According to ML-r²SCAN with HSE06 band edges, Al replacing Si in barium tetragermanate-type BaSi4O9 (P321, trigonal) (in the growth that favours it most) (remark: further charges may be stable) has a formation energy with Fermi level in mid gap of -0.3 eV.
According to ML-r²SCAN with HSE06 band edges, the Tm/ZnO (0001) metal-semiconductor junction (remark: this method failed a lab check; 4f levels left out) has an electron barrier of 0.1 eV.
According to ML-r²SCAN with HSE06 band edges, a vacant Cs site in Cs7YTa7CrO17 (P63/mmc, hexagonal) (remark: further charges may be stable) has a transition level above valence band (0/-1) of 0.3 eV.
According to ML-r2SCAN meta-GGA, the hafnium molybdenum oxide HfMoO5 (C2/c, monoclinic) has a shear modulus of 30 GPa.
According to ML-r2SCAN meta-GGA, Li5Y2Np2TaSe9 (P63/mmc, hexagonal) has a mean electron effective mass of 0.5 electron masses.
According to ML-r2SCAN meta-GGA, K2HfSc2Se3S3 (C2/m, monoclinic) (remark: without LO-TO splitting) has a highest zone-center phonon frequency of 322 cm⁻¹.
According to ML-r2SCAN meta-GGA, a neutral vacant Mn site in MnCe4Al5 intermetallic (P4/m, tetragonal) (Mn-rich) has a formation energy of 0.9 eV.
At the ML-r²SCAN+rVV10 level, P4/mbm Hf3Si2 (100)/P6/mmm YSi2 (10-10) (remark: this method failed a lab check) shows a work of separation of 3.2 J/m².
At the ML-r2SCAN meta-GGA level, the a-Al2O3–crystalline Hf3Mo interface, interfacial oxygen 4.5 nm⁻² (remark: a learned potential made the glass; this method failed a lab check) shows an effective work function of 3.6 eV.
At the ML-r2SCAN meta-GGA level, the (10-10) surface plane of magnesium chromium tin nitride MgCr2SnN2 (P63/mmc, hexagonal) shows a work function of 3.7 eV.
According to ML-HSE06 hybrid DFT, the (21-31) surface plane of indium niobium oxide InNbO3 (R-3, rhombohedral) (from the bulk band edges) has an ionization potential of 4.7 eV.
According to ML-r²SCAN+rVV10, Ge5Se74Si9Te12 glass (remark: a learned potential made the glass) has a density of 4.2 g/cm³.
According to ML-r²SCAN+U, Ni2Co(PO4)2 (P-1) (at 300 K) has an isotopically pure lattice thermal conductivity of 8 W/(m K).
According to ML-r²SCAN+rVV10, Si0.69Ca0.16Al0.15OxNy glass (N/(N+O) = 0.71) (remark: a learned potential made the glass) has a Young's modulus of 172 GPa.
According to ML-r²SCAN with HSE06 band edges, the AuZn/O-terminated diamond (110) metal-semiconductor junction (remark: this method failed a lab check) has an electron barrier of 3.5 eV.
At the ML-r²SCAN+rVV10 with HSE06 band edges level, Ba (110) deposited on YAlO3 (100) (orthorhombic perovskite type) shows an electron barrier of 2.2 eV.